Approximate values: calculated results with some random noise added.

The pair binding energy for neutral pair from neutral constituents (energy cost of separating the pair) for the Te-As pair (TeSi–AsSi) in diamond cubic Si (Fd-3m, no. 227), according to approximate HSE06, is 0.7 eV.
For interstitial Ni diffusion in WSe2 (P63/mmc, no. 194, bulk 2H, neutral charge state), we find the approximate HSE06 migration energy in the (0 0 1) plane to be about 0.99 eV.
Result for Al on Si's site next to P on Si's site in Si2N2O (Cmc21), approximate HSE06 level, E_CBM - E(+/0): 6.17 eV.
Based on approximate r2SCAN+rVV10 with HSE06 band edges, the conduction-band edge of SmSI above that of BeO for a R-3m SmSI(0001)/P63mc BeO(10-10) heterostructure (remark: 4f levels left out) is estimated at -4.69 eV.
Estimated Wad (unrelaxed) for single-layer SnO/Cr(110) (approximate r2SCAN+rVV10): 1.69 J/m2.
We consider substitutional Be on Ge or Si sites at the Ge/Si(110) interface (incorporated dose: 1.59x10^14 at/cm2), for which the approximate r²SCAN solute energy difference (germanium interior minus silicon interior) is -1.30 eV.
Entry for the Ag3Sn/InAlAs2(110) contact (remark: this method failed its lab check): approximate r2SCAN with HSE06 band edges electron injection barrier = about 0.7 eV.
Entry for B in place of Ga or In at the interface of In0.25Ga0.75N on GaN(0001) (0.71×10¹⁴ per cm²): approximate r²SCAN segregation energy E_seg from the GaN interior = about -0.39 eV.
Here the electron injection barrier for Pm-3m TmMg(100) on I4/mmm Nd2O2Te(102) (remark: this method failed a lab check: a barrier's change between two metals on one substrate; 4f levels left out) is given by approximate r2SCAN+rVV10 with HSE06 band edges as 0.3 eV.
Approximate r2SCAN+rVV10 with HSE06 band edges predicts the valence-band edge of PrSF above that of Li2S for a P4/nmm PrSF(001)/Fm-3m Li2S(111) heterostructure (remark: 4f levels left out) to be about -0.84 eV.
The short answer is that the approximate r²SCAN pair binding energy for O_P• + Sn_In• ⇌ (O_P–Sn_In)•• (energy cost of separating the pair) for the Sn-O pair (SnIn–OP) in cubic InP (F-43m, no. 216) is -0.53 eV.
What does approximate r2SCAN (VASP, relaxed) give for the segregation energy relative to the bulk of the S_Ge substitutional defect with 3 Ti, 1 Ge and 3 Si neighbours in the a-Ti0.50(Si,Ge)0.50 contact layer on Si0.5Ge0.5 (site 1 of sample 21)? about -2.4 eV.
